Estimates, from a fitted model

For each compound: ML-estimated thermal conductivity k [W/mK]; ML-estimated melting point [kelvin]
AlVCu₂: 22.6 1317
Cd₀.₉₈Be₀.₀₂Te: 3.26 1269
BeGeP2 [I-42d]: 53 1633
CoW₃S₄: 4.42 1611
Ba4Hf3S10: 1.02 1862
ZrP1.4S0.6: 8.9 1753
Sr(HSe)₂: 2.80 756
Mn3Co2S8: 2.74 1187
EuSn₂Sb₂Mo₂As₄: 2.95 1269
neodymium monosilicate [Pnnm, orthorhombic]: 2.37 2206
Ca₂NdInO₄ [P4/mmm, tetragonal]: 2.07 1756
Ho₂PtS₅: 2.40 1699
Nb₀.₉₈Ta₀.₀₂I₅ [P1̄, triclinic]: 0.77 647
Rb₄HgP₂: 1.00 894
Tl₂Ag₂Bi₂Te₅: 0.381 812
PdBr: 8.1 759